Surrogate-model predictions

Q: What does estimated r2SCAN+rVV10 give for P-3m1 Ba3MgNb2O9(11-20) on Cmcm Al2TiO5(010)?
A: The interface separation energy is 1.9 J m⁻².

Task: estimate the estimated r2SCAN+rVV10 result for the perovskite LaLuO3 (100)/perovskite CaSnO3 (010) interface.
Answer: interface separation energy 1.6 J m⁻²

Task: estimate the estimated r2SCAN+rVV10 result for the hexagonal Re (0001)/rhombohedral Sb2Te3 (0001) interface (remark: this method failed a lab check: work of separation).
Answer: interface separation energy 1.7 J m⁻²

Q: What does estimated r2SCAN+rVV10 give for Fm-3m TiC(100) on R-3m CuFeO2(01-12) (remark: this method failed a lab check: work of separation)?
A: The interface separation energy is 2.2 J m⁻².

Task: estimate the estimated r2SCAN+rVV10 result for the hexagonal Tm (10-11)/tetragonal MnAl (001) interface.
Answer: interface separation energy 3 J m⁻²

Task: estimate the estimated r2SCAN+rVV10 result for the rhombohedral KLaS2 (0001)/hexagonal CdS (0001)A interface.
Answer: interface separation energy 0.5 J m⁻²

Q: What does estimated r2SCAN+rVV10 give for the cubic LiZn (100)/hexagonal Ru (10-10) interface?
A: The interface separation energy is 3.1 J m⁻².

Q: What does estimated r2SCAN+rVV10 give for P63/mmc Co(10-11) on I4/m Ba2CaWO6(101) (remark: this method failed a lab check: work of separation)?
A: The interface separation energy is 0.6 J m⁻².

Q: What does estimated r2SCAN+rVV10 give for Li3PO4 (010) (lithiophosphate structure) with a La (111) overlayer (remark: this method failed a lab check: a work of adhesion's change between two substrates)?
A: The work of interfacial separation per unit area is 0.8 J m⁻².

Task: estimate the estimated r2SCAN+rVV10 result for the monoclinic Pt3Si (11-1)/PbFCl-type NdSF (001) interface (remark: this method failed a lab check: work of separation).
Answer: interface separation energy 1.3 J m⁻²

Task: estimate the estimated r2SCAN+rVV10 result for the tetragonal TaO2 (110)/orthorhombic Co2Si (101) interface.
Answer: interface separation energy 2.2 J m⁻²

Task: estimate the estimated r2SCAN+rVV10 result for Im-3m V(100) on Fd-3m Fe3O4(100).
Answer: interface separation energy 4.3 J m⁻²

Task: estimate the estimated r2SCAN+rVV10 result for the cubic BaMoO3 (110)/orthorhombic Sb2Se3 (100) interface (remark: this method failed a lab check: work of separation).
Answer: interface separation energy 0.8 J m⁻²

Q: What does estimated r2SCAN+rVV10 give for the rhombohedral GaF3 (0001)/tetragonal KAgO (101) interface?
A: The interface separation energy is 1 J m⁻².

Task: estimate the estimated r2SCAN+rVV10 result for the SiC (100) (F-43m)/orthorhombic Rh2S3 (100) interface.
Answer: interface separation energy 3.4 J m⁻²

Q: What does estimated r2SCAN+rVV10 give for the tetragonal Co2B (110)/trigonal CaIr2P2 (10-10) interface (remark: this method failed a lab check: work of separation)?
A: The interface separation energy is 2.7 J m⁻².